Surrogate-model predictions

ML-estimated HSE06 predicts that the first-neighbour pair formed by Nb substituting for Hf and Fe at a site normally held by Hf in HfO2 (Pca21) has a defect-pair binding energy for Fe_Hf(+1) + Nb_Hf(+1) → Fe_Hf–Nb_Hf(+2) of -0.09 eV.
ML-predicted HSE06 predicts that a defect pair of a carbon vacancy and a vanadium-for-carbon substitution in 4H-silicon carbide (P63mc, no. 186) has a binding energy Eb (vanadium_C^+1 + V_C^+2 -> (vanadium_C–V_C)^+3, isolated defects minus complex) of 0.14 eV.